To the reader: each result here is what a machine-learned model estimates the named functional would give, not a calculation or measurement. Some random noise has been added.

Going by surrogate r2SCAN, the segregation energy (energy change on moving the dopant from inside the semiconductor to its most stable interface site) for the Fe_i defect at an interface site in the YSb/Si(001) stack (remark: an idealized interface) should be -1.3 eV.
For the neutral binding energy (referenced to the two isolated neutral defects, positive if pairing is favoured) for a single O interstitial adjacent to Sb occupying one O site in Si2N2O, the surrogate HSE06 value is 1.8 eV.
The predicted dopant segregation energy (best interface site relative to the semiconductor interior, negative if the interface is preferred) for the Bi-on-Ge substitution at the interface of W on Ge(111) (remark: an idealized interface), using surrogate r2SCAN, is -1.3 eV.
With surrogate r2SCAN, the segregation energy (minimum dopant energy over interface sites minus its energy within the semiconductor) for the Zn_Si substitutional defect at the buried interface of TiAl-covered SiGe(001) (remark: an idealized interface) is -1.6 eV.
The surrogate HSE06 functional places the binding energy (cost of moving the two defects far apart, all species neutral) for monolayer WSe2 with an extra W atom on the monolayer sitting right next to one Mn atom in place of a host W atom at 2.4 eV.
Property: relaxed separation work; system: an interface holding Cl at 8.6 atoms per nm² between Rh(111) and α-cristobalite-type SiO2(101) (remark: this method failed a lab check: a work of adhesion's change between two substrates); surrogate r2SCAN+rVV10 value: 0.3 J/m2.
